Estimates, from a fitted model

# ML-estimated a-axis lattice constant [Å]
YbZnPt4 (space group F-43m): 7.25
tin cobalt selenide (Sn<sub>2</sub>Co<sub>3</sub>Se<sub>2</sub>) (space group R-3m, rhombohedral): 5.429
SrEuTiFeO<sub>6</sub> (space group Pm-3m, cubic): 4.276
Mo<sub>1.7</sub>Ta<sub>0.3</sub>Zr intermetallic (space group Fd-3m, cubic): 8.41
Sc0.85Y0.15PO4 (space group I41/amd): 7.01
gadolinium lanthanum niobium oxide (GdLaNb<sub>2</sub>O<sub>8</sub>) (space group I4<sub>1</sub>/amd, tetragonal): 5.986
zinc bismuth selenide (ZnBiSe) (space group P2<sub>1</sub>3, cubic): 6.40
Rb2Cd(TeO3)2 (space group R-3m): 6.158
Cs2ReH9 (space group P-62m): 9.94
silver molybdenum sulfide (Ag<sub>2</sub>MoS<sub>4</sub>) (space group I-42m, tetragonal): 7.03
cobalt nickel boride (Co<sub>1.8</sub>Ni<sub>0.2</sub>B<sub>11</sub>) (space group I-43m, cubic): 5.625
Y<sub>2</sub>Ge<sub>2</sub>Te<sub>7</sub> (space group P4<sub>1</sub>2<sub>1</sub>2, tetragonal): 8.56
lithium niobium nitride (LiNbN<sub>2</sub>) (space group R-3m, rhombohedral): 3.187
neodymium platinum phosphide (NdPt<sub>3</sub>P) (space group P4/nmm, tetragonal): 5.385
DyP2Os4 (space group P42/mnm): 7.90
In(PdAu)<sub>2</sub> intermetallic (space group P6<sub>3</sub>/mmc, hexagonal): 4.077
rubidium neodymium iron sulfide (RbNd<sub>2</sub>FeS<sub>5</sub>) (space group I4/mcm, tetragonal): 9.14
Cu<sub>3</sub>Pb intermetallic (space group Pm-3m, cubic): 4.761
CaVGe<sub>4</sub>O<sub>10</sub> (space group P4/ncc, tetragonal): 8.29
LaO<sub>0.39</sub>F<sub>0.61</sub>BiS<sub>2</sub> (space group P4/nmm, tetragonal): 4.014
PbHf<sub>0.69</sub>Ti<sub>0.31</sub>Fe<sub>0.006</sub>O<sub>3</sub> (space group P4mm, tetragonal): 4.034
HoNi3B2 (space group P6/mmm): 5.313
Tm<sub>0.03</sub>Lu<sub>0.97</sub>H<sub>1.96</sub>N<sub>0.02</sub> (space group Fm-3m, cubic): 5.823
FeMnP<sub>0.94</sub>Si<sub>0.06</sub> (space group P-62m, hexagonal): 6.78